Estimates, from a fitted model

# ML-estimated Debye temperature [kelvins]; ML-estimated melting point T_m [K]
BaLuO3: 337, 2254
Ca2MnNiPtSi2: 325, 1396
IrZn: 330, 1725
OSeSr2: 268, 2044
HfPRh: 379, 2266
BaNa2SnO4 [P31]: 342, 1600
Eu0.85Ir3.8Cu0.2P12: 391, 1666
AuHoSi: 302, 1784
CaCu2Sb2: 234, 1190
NiPb2: 166, 797
AgSi0.6Sb0.4Te2: 148, 824
KMg2Ru: 210, 869
CsFe2S4: 208, 1035
Nb1.94Ta0.06SnC: 356, 2191
YFe4B: 447, 1653
EuZn4: 243, 991